{"formula": "Ti₄IrPd", "sg": "P4/mmm, no. 123", "xc": "ML-DFT (r2SCAN)", "compression modulus [GPa]": 171}